Machine-learning estimates, not calculations

formula, symmetry, system, functional, remark, result
diamond cubic Si, Fd-3m, Bi at a site normally held by Si immediately neighbouring the Mn_i defect, ML-HSE06, shallow levels aren't counted, position of the +2/+1 level above the VBM 0.63 eV
alpha-quartz SiO2, P3221, Ge occupying one Si site directly beside P on the Si sublattice, ML-estimated HSE06, -, equilibrium binding energy at mid-gap 0.09 eV
monoclinic ZrO2, "P21/c, #14", Li dopant on a Zr site next to interstitial vanadium, surrogate HSE06, -, "complex binding energy (Li_Zr′ + vanadium_i^••• -> (Li_Zr–vanadium_i)^••, positive means attraction) 2.19 eV"
InGaZnO4, P2/m, "Ge on Ga's site next to Li on In's site, an ordered alloy", ML-HSE06, -, binding energy (positive if they attract) (Ge_Ga(+1) + Li_In(-2) → Ge_Ga–Li_In(-1)) 0.68 eV
HfO2, Pca21, "B on Hf's site next to interstitial vanadium (V, which isn't a vacancy)", ML-predicted HSE06 hybrid DFT, -, binding energy (positive if they attract) (B_Hf(-1) + vanadium_i(0) → B_Hf–vanadium_i(-1)) 1.55 eV
"hafnon, HfSiO4", -, Ar atom at an interstitial site with charge 0, ML-estimated HSE06, -, activation energy for migration 0.16 eV
bixbyite Y2O3, -, C substituting for O paired with a S atom occupying an O site, ML-predicted HSE06, -, energy released by the reaction C_O(+1) + S_O(0) → C_O–S_O(+1) 1.4 eV
bulk hexagonal BN, -, O_N-Sn_B complex, ML-HSE06, -, pair binding energy at total charge -1 2.84 eV
Cu2O, Pn-3m, vacancy left by a missing O atom and one W atom in place of a host Cu atom on neighbouring sites, estimated HSE06, -, binding energy when E_F lies at the conduction band's bottom 0.28 eV
bixbyite In2O3, -, C occupying one In site with B at a site normally held by In as its nearest neighbour, ML-estimated HSE06, shallow levels aren't counted, thermodynamic +2/+1 level above the valence band 0.86 eV
zinc-blende InP, -, H_i interstitial next to an O interstitial, surrogate HSE06, -, stabilization energy of the pair in H_i(+1) + O_i(0) → H_i–O_i(+1) 0.43 eV
4H-SiC, -, "F_i interstitial next to an extra, interstitial Fe atom", ML-predicted HSE06, -, binding energy (positive if they attract) (F_i(+1) + Fe_i(+2) → F_i–Fe_i(+3)) -0.05 eV
diamond (C), -, nearest-neighbour pair of the Pd-on-C substitution and the V_C defect, ML-estimated HSE06, -, E_B (neutral) 8.91 eV
β-Ga2O3, C2/m, nearest-neighbor pair of C substituting for Ga and Al on the Ga site, ML-estimated HSE06, -, "binding energy, neutral complex from neutral partners 0.05 eV"
WC-type TaN, -, In substituting N and migrating via a N vacancy, ML-estimated r2SCAN, -, diffusion barrier 5.23 eV
zinc-blende BAs, -, Mo on B's site next to a vacancy of B, ML-HSE06, shallow levels aren't counted, thermodynamic +1/0 level above the valence band 0.38 eV